Learned estimates of DFT results for real and hypothetical materials.

We ran ML-r²SCAN on Hf2N3ScV3 (space group P4/nmm, #129) and found that its largest atomic moment is 1.10 μB. When GdI6Rb3 (space group Immm, #71) is calculated with ML-r²SCAN, the largest atomic moment is 7.0 μB. When C9MoNb8 (space group I4/mmm, #139) is calculated with ML-r²SCAN, the largest atomic moment is 0.41 μB. We ran ML-r²SCAN on Co2La4MnO12Ti (space group Pmma, #51) and found that its largest atomic moment is 3.72 μB. When AcCuN2 (space group Pmmn, #59) is calculated with ML-r²SCAN, the largest atomic moment is 0.270 μB. We ran ML-r²SCAN on AsNi2Pd3Sn5Y6 (space group C2/m, #12) and found that its largest atomic moment is 0.134 μB. We ran ML-r²SCAN on Mn3Ni2 (space group R-3c, #167) and found that its largest atomic moment is 3.74 μB. We ran ML-r²SCAN on B4FeTi2W2 (space group I4/mmm, #139) and found that its largest atomic moment is 2.14 μB. When CsMg2Mn5NaO10 (space group Cccm, #66) is calculated with ML-r2SCAN+U, the largest atomic moment is 3.70 μB. When C3Ni9Si2Ta8W9 (space group P2/m, #10) is calculated with ML-r²SCAN, the largest atomic moment is 0.320 μB. When Bi2Fe2O5 (space group P3, #143) is calculated with ML-HSE, the largest atomic moment is 3.58 μB. When Ce3GaN (space group Pm-3m, #221) is calculated with ML-r²SCAN, the largest atomic moment is 0.77 μB.